Surrogate-model predictions

ML-estimated r²SCAN+rVV10 run on bcc W (110)/Ta5N6 (0001) interface finished: work of separation W_sep = 3 J m⁻²
ML-estimated r²SCAN+rVV10 run on Cu3Al (001)/Cr3C (011) interface finished: work of separation W_sep = 4 J m⁻²